Estimated by a model fitted to DFT

formula	symmetry	system	functional	result
SiC	F-43m	Bi migration by the vacancy mechanism, 3C, on C's site, paired with a vacancy of C, charge -1	estimated r2SCAN	migration barrier 5.26 eV
θ-Al2O3	C2/m	Si on Al's site next to W on Al's site	ML-predicted HSE06	Eb ((Si_Al-W_Al)[+2] from Si_Al[+1] + W_Al[+1], positive if bound) -0.42 eV
monoclinic HfO2	P21/c	C on Hf's site next to interstitial K	estimated HSE06	Eb (Fermi energy at mid-gap, positive if bound) 1.19 eV
monoclinic zirconium dioxide	P21/c	missing Zr atom next to a Mg-on-Zr substitution	surrogate HSE06	Eb ((Mg_Zr-V_Zr)[0] from Mg_Zr[0] + V_Zr[0], positive if bound) 1.14 eV